Surrogate-model predictions for materials that may not exist (not calculations)

Compound, Symmetry, Method, Remark, Result
"junction between Ge and InAlP (37.5% In), coherently strained to (001)-oriented GaAs", -, ML-HSE06 + spin-orbit coupling, this method failed a lab check, VBO (Ge relative to In₀.₃₇₅Al₀.₆₂₅P) 1.38 eV
C₁₆H₁₆N₂O₃, P1̄, ML-r2SCAN+rVV10, -, CBM effective mass 7.1 m_0